Estimates, from a fitted model

For each compound: ML-estimated melting point [K]; ML-estimated characteristic Debye temperature [K]; ML-estimated total thermal conductivity [W/m·K]
Yb2O = 1700, 235, 2.4
Tm3S4 = 2000, 283, 6.0
F (Cmce) = 76, 153, 2.3
K2AgCl3 = 770, 206, 1.0
PtAs = 1200, 196, 20
LaPr4Fe = 910, 153, 0.66
MnI3 = 720, 127, 1.0
CaBr3 = 810, 148, 1.2